Estimated by a model fitted to DFT

compound & space group & system & functional & remark & result \\
\hline
TiO2 & - & Ni_int in the 0 charge state, rutile & ML-r2SCAN & - & long-range migration barrier 0.48 eV \\
α-Al2O3 & - & yttrium in place of one aluminum atom beside sulfur in place of one oxygen atom & estimated HSE06 & shallow levels aren't counted & +1/0 level below the conduction band minimum 6.12 eV \\
β-Si3N4 & - & interstitial Si atom and Se occupying one N site on neighbouring sites & ML-estimated HSE06 & - & stabilization energy of the pair in Se_N(+1) + Si_i(+2) → Se_N–Si_i(+3) -1.47 eV \\
wurtzite AlN & P63mc & vacancy of Al next to interstitial vanadium (V, which isn't a vacancy) & estimated HSE & - & E$_{bind}$ (positive if bound) for $\mathrm{v_{Al}}$′ + $\mathrm{vanadium_{i}}^{••}$ → ($\mathrm{v_{Al}}$–$\mathrm{vanadium_{i}}$)$^{•}$ 4.98 eV \\